Estimates from a network trained on simulations for real and hypothetical materials:

Cu2SmBa2SbO8 in P4/mmm
functional: ML-DFT (r2SCAN)
electron band mass: 0.9 m0

monoclinic AsAuRb<sub>2</sub>S<sub>4</sub> in P2<sub>1</sub>/m
functional: ML-r2SCAN+rVV10
electron band mass: 0.5 m0